Surrogate-model predictions

{"formula": "antimony (0001)/FeSi-type rhodium silicide (001) interface", "xc": "surrogate r²SCAN+rVV10", "remark": "this method has passed no lab check, and failed one on pairs that react", "work of separation [J/m²]": 1.19}
{"formula": "film of nickel (100) on ruthenium (10-10)", "xc": "surrogate r²SCAN+rVV10", "work of separation [J/m²]": 4.62}
{"formula": "film of Co2FeGa (100) on Co2MnSi (110)", "xc": "surrogate r²SCAN+rVV10", "work of separation [J/m²]": 4.36}
{"formula": "film of bismuth (0001) on tetragonal yttrium disilicide (001)", "xc": "surrogate r²SCAN+rVV10", "work of separation [J/m²]": 0.69}